Estimates, from a fitted model

For each compound: ML-estimated Debye characteristic temperature [kelvin]; ML-estimated formation enthalpy [eV/atom]; ML-estimated thermal conductivity [W m⁻¹ K⁻¹]; ML-estimated maximum zone-centre phonon frequency [cm^-1]
Cs₃N: 86.5 -0.11 0.77 281
Zn₂CuPt: 270 -0.38 100 209
Nb₂₀.₄Ru₅.₅₅V₀.₁₅Ge₃.₉: 409 -0.34 13 298
Pr2FeS4 (Fd-3m): 294 -1.83 1.3 350
Al0.9Ni0.1: 468 -0.20 69 359
Ir₀.₉Sb₀.₇₁₄Bi₀.₁₂₆Se: 290 -0.51 5.2 251
Cu₂Ni₉Au: 380 -0.03 100 289
Ti1.95Ir0.05Co: 381 -0.31 9 303